Properties predicted by machine learning for real and hypothetical materials (not calculations).

LiMnNiZn6 (#12) by ML-r2SCAN meta-GGA => volume 14 Å³ per atom
Ba2Mg3O5 (#71) by ML-r2SCAN shifted to the HSE06 gap => Abbe number 38
amorphous Ti58W22Ir14Co6 by ML-r2SCAN meta-GGA (remark: a learned potential made the glass) => mean coordination 13
Ag3Te2Se2 (P21/m) by ML-r2SCAN+rVV10 => volume 25 Å³ per atom
C2K2O5Pd (#29) by ML-r2SCAN + spin-orbit coupling => r2SCAN gap with the coupling 1.7 eV
Ca2InNbO6 (#36) by ML-r2SCAN shifted to the HSE06 gap => birefringence at 589 nm 0.06
Sn(100) in contact with Mg-terminated MgB2(0001) by ML-r2SCAN+rVV10 (remark: this method failed a lab check) => contact angle 2 degrees
AmEuO7TiZr (#1) by ML-r2SCAN meta-GGA => spin polarisation at Fermi level 100 %
Ca2Pd5Zn4 (#69) by ML-r2SCAN meta-GGA => daylight through a 10 nm film 33 %
sulfur(VI) oxide (SO3) (#63) by ML-r2SCAN+rVV10 => gap slope with pressure -8 meV/GPa
SrFe2Zn (R3m) by ML-r2SCAN meta-GGA => interband ε2 (0.5 eV) 40
Cs2GePN (P-1) by ML-r2SCAN + spin-orbit coupling => valence spin splitting 0.0 meV
Au4Sn3Sr2Ti (#115) by ML-r2SCAN meta-GGA => mean sound speed 1.8 km/s
Br6PaPb (#12) by ML-r2SCAN+rVV10 shifted to the HSE06 gap => onset of direct absorption at 1 per μm 4.1 eV
B4CF12RbSc (#2) by ML-r2SCAN+U => magnetic moment 0.00 μB per atom
AgAu3Ga2Sb2 (#123) by ML-r2SCAN meta-GGA => least unscreened plasma energy over polarisations 6.3 eV
ScSi4W6Y3 (#12) by ML-r2SCAN meta-GGA => resistivity times mean free path along best axis 20 ×10⁻¹⁶ Ω m²
Mg4Si2O7F2 (P21/c) by ML-HSE06 hybrid DFT => predicted least direct gap 7.0 eV
BaO6PaTa (#163) by ML-r2SCAN + spin-orbit coupling => valence spin splitting 0.0 meV
film of cubic La2Hf2O7(110) on orthorhombic perovskite GdGaO3(100), fit 2 by ML-r2SCAN+rVV10 => shortest distance across 2.1 Å
CdZn7Se8 (F-43m), Al on Zn's site, in the growth that favours it most by ML-r2SCAN with HSE06 band edges (remark: further charges may be stable) => formation energy with Fermi level at valence band top (charge +1) -1.4 eV
Hf3Mn12Si (#123) by ML-r2SCAN meta-GGA => lowest plasma frequency 1.5 eV
In2(CN2)3 (R-3c) by ML-r2SCAN shifted to the HSE06 gap => refractive index at 589 nm (across c) 1.8
cadmium gallium sulfide (CdGa2S4) (#164) by ML-r2SCAN+rVV10 => hole mass (in the ab plane) 1.1 m_e